Calculated results with some random noise added

According to approximate HSE06 hybrid DFT, Al on Hf's site next to Ti on Hf's site in monoclinic HfO2 (P21/c) has a binding energy for neutral pair from neutral constituents (energy released on pairing) of 0.13 eV.